Machine-learning estimates for real and hypothetical materials (not simulated directly).

When CaGaTeO5 in C2/c is calculated with ML-r²SCAN, the permittivity at 633 nm (ε2) is 0.4.